Machine-learning estimates for known or invented materials (not first-principles results):

ML-r²SCAN gives Rb$_2$BeSiS$_4$ (space group #121) a maximum longitudinal piezoelectric voltage coefficient g$_{33}$* of 24 mV m/N.

ML-r²SCAN gives CsZnPO4 (space group P21) a maximum longitudinal piezoelectric voltage coefficient g$_{33}$* of 62 mV m/N.

ML-r2SCAN+U and HSE06 predicts that Zn$_3$Mn$_9$O$_{16}$ (space group #115) has a maximum longitudinal piezoelectric voltage coefficient g$_{33}$* of 5 mV m/N.

ML-r²SCAN gives CdTeP (space group #24) a maximum longitudinal piezoelectric voltage coefficient g$_{33}$* of 24 mV m/N.